According to an ML model of the study of a defect (r2SCAN+rVV10, against HSE06's band edges), interstitial I in Hg3CdTe4 in P-43m (remark: further charges may be stable) has a defect's formation energy in mid-gap, under the growth that favours it of 1.8 eV.
According to ML-r2SCAN+rVV10 with HSE06 band edges, N_{O} in GeO (germanium(II) oxide) in Pca21 (optimal growth conditions for forming the defect) (remark: further charges may be stable) has a formation energy with Fermi level in mid gap of 0.9 eV.
According to ML-r2SCAN with HSE06 band edges, F on O's site in BaAgP3O9 in P212121 (in the growth that favours it most) (remark: further charges may be stable) has a formation energy with Fermi level in mid gap of 1.7 eV.
At the ML-r2SCAN with HSE06 band edges level, As_{Fe} in HfFeRuGe (hafnium iron ruthenium germanide) in F-43m (optimal growth conditions for forming the defect) (remark: further charges may be stable) shows a formation energy with Fermi level in mid gap of 1.7 eV.
According to ML-r2SCAN with HSE06 band edges, O_{S} in La2 O5 S2 Ti2 in I4/mmm (optimal growth conditions for forming the defect) (remark: further charges may be stable) has a formation energy with Fermi level in mid gap of 0.6 eV.
At the ML-r2SCAN+rVV10 with HSE06 band edges level, Al on Ge's site in Ge4Se3S in P-1 (in the growth that favours it most) (remark: further charges may be stable) shows a formation energy with Fermi level in mid gap of 1.6 eV.
According to ML-r2SCAN with HSE06 band edges, Va_{O} in TiSnO4 (titanium tin oxide) in P2/c (optimal growth conditions for forming the defect) (remark: further charges may be stable) has a formation energy with Fermi level in mid gap of 0.2 eV.
At the ML model of the study of a defect (r2SCAN+rVV10, against HSE06's band edges, with one trapped carrier's self-interaction removed) level, Ge_{Sb} in O2 Ra5 Sb2 in Ima2 (remark: further charges may be stable) shows a defect's formation energy in mid-gap, under the growth that favours it of 0.6 eV.
At the ML-r2SCAN+rVV10 with HSE06 band edges level, Ge_{i} in chalcopyrite zinc germanium dinitride (optimal growth conditions for forming the defect) (remark: further charges may be stable) shows a formation energy with Fermi level in mid gap of 6.4 eV.
At the ML model of the study of a defect (r2SCAN+rVV10, against HSE06's band edges) level, Pt_{Ag} in Ag1 B1 Be1 Cd1 S4 in I-4 (remark: further charges may be stable) shows a defect's formation energy in mid-gap, under the growth that favours it of 2.1 eV.
According to an ML model of the study of a defect (r2SCAN, against HSE06's band edges, with one trapped carrier's self-interaction removed), Na_{Sb} in Al1 B2 O6 Sb1 in P-31m (remark: further charges may be stable) has a defect's formation energy in mid-gap, under the growth that favours it of -0.2 eV.
At the ML-r2SCAN with HSE06 band edges level, H_{i} in Ca1 O6 Si2 Zn1 in C2/c (optimal growth conditions for forming the defect) (remark: further charges may be stable) shows a formation energy with Fermi level in mid gap of 1.1 eV.
According to an ML model of the study of a defect (r2SCAN, against HSE06's band edges), interstitial Pt in Sn3GeO8 in Immm (remark: further charges may be stable) has a defect's formation energy in mid-gap, under the growth that favours it of 2.3 eV.
According to ML-r2SCAN with HSE06 band edges, Eu_{Ag} in Ag2 La2 O2 Se1 Te1 in P4mm (optimal growth conditions for forming the defect) (remark: further charges may be stable) has a formation energy with Fermi level in mid gap of 2.0 eV.
According to ML-r2SCAN with HSE06 band edges, H_{i} in Sr5W2N7 (strontium tungsten nitride) in P-1 (optimal growth conditions for forming the defect) (remark: further charges may be stable) has a formation energy with Fermi level in mid gap of 0.8 eV.
According to an ML model of the study of a defect (r2SCAN, against HSE06's band edges), Ru_{Sm} in SmN (samarium mononitride) in Fm-3m (remark: further charges may be stable) has a defect's formation energy in mid-gap, under the growth that favours it of 2.9 eV.
According to an ML model of the study of a defect (r2SCAN, against HSE06's band edges, with one trapped carrier's self-interaction removed), Li_{Zn} in Cl1 In1 S2 Zn1 in P-4 (remark: further charges may be stable) has a defect's formation energy in mid-gap, under the growth that favours it of 0.7 eV.
According to ML-r2SCAN+rVV10 with HSE06 band edges, interstitial Cd in BaCd8Bi2Te8S4 in P-1 (in the growth that favours it most) (remark: further charges may be stable) has a formation energy with Fermi level in mid gap of 1.1 eV.
At the ML-r2SCAN with HSE06 band edges level, Va_{O} in C2 Ca1 Ni1 O6 in R-3 (optimal growth conditions for forming the defect) (remark: further charges may be stable) shows a formation energy with Fermi level in mid gap of 2.7 eV.
At the ML-r2SCAN with HSE06 band edges level, Va_{Ga} in Ga1 O6 Te1 Y1 in P-31c (optimal growth conditions for forming the defect) (remark: further charges may be stable) shows a formation energy with Fermi level in mid gap of 4.7 eV.
At the ML model of the study of a defect (r2SCAN, against HSE06's band edges) level, O_{i} in In2 O9 Te3 in Pnma (remark: further charges may be stable) shows a defect's formation energy in mid-gap, under the growth that favours it of 1.6 eV.
According to ML-r2SCAN with HSE06 band edges, Ti_{i} in TiO2 (titania) in P42/mnm (optimal growth conditions for forming the defect) (remark: further charges may be stable) has a formation energy with Fermi level in mid gap of -2.6 eV.
According to ML-r2SCAN with HSE06 band edges, Cl_{S} in CuMg2InS4 (copper magnesium indium sulfide) in I-42m (optimal growth conditions for forming the defect) (remark: further charges may be stable) has a formation energy with Fermi level in mid gap of 0.8 eV.
According to ML-r2SCAN with HSE06 band edges, C_{N} in c-boron nitride (optimal growth conditions for forming the defect) (remark: further charges may be stable) has a formation energy with Fermi level in mid gap of 0.7 eV.
At the ML-r2SCAN with HSE06 band edges level, interstitial O in ZnP2W3O15 in P21/c (in the growth that favours it most) (remark: further charges may be stable) shows a formation energy with Fermi level in mid gap of 2.5 eV.
At the ML model of the study of a defect (r2SCAN, against HSE06's band edges) level, interstitial H in BaSrO2 in R-3m (remark: further charges may be stable) shows a defect's formation energy in mid-gap, under the growth that favours it of 0.5 eV.
According to ML-r2SCAN with HSE06 band edges, Va_{Se} in F1 Se1 Sr1 in Cmce (optimal growth conditions for forming the defect) (remark: further charges may be stable) has a formation energy with Fermi level in mid gap of 0.5 eV.
At the ML-r2SCAN with HSE06 band edges level, O_{P} in BP (boron monophosphide) in F-43m (optimal growth conditions for forming the defect) (remark: further charges may be stable) shows a formation energy with Fermi level in mid gap of 4.6 eV.
According to ML-r2SCAN with HSE06 band edges, N_{S} in Li5GaS4 (lithium gallium sulfide) in P-42m (optimal growth conditions for forming the defect) (remark: further charges may be stable) has a formation energy with Fermi level in mid gap of 2.5 eV.
At the ML-r2SCAN with HSE06 band edges level, Va_{Zn} in Ga2 Ge1 Li2 S2 Se4 Zn1 in Pmn21 (optimal growth conditions for forming the defect) (remark: further charges may be stable) shows a formation energy with Fermi level in mid gap of 0.6 eV.
According to ML-r2SCAN with HSE06 band edges, Va_{Ti} in Tl12Ti5O16 (thallium titanium oxide) in I-43m (optimal growth conditions for forming the defect) (remark: further charges may be stable) has a formation energy with Fermi level in mid gap of 2.7 eV.
According to an ML model of the study of a defect (r2SCAN, against HSE06's band edges), Hf on Lu's site in LuNbO4 in C2/c (remark: further charges may be stable) has a defect's formation energy in mid-gap, under the growth that favours it of -1.3 eV.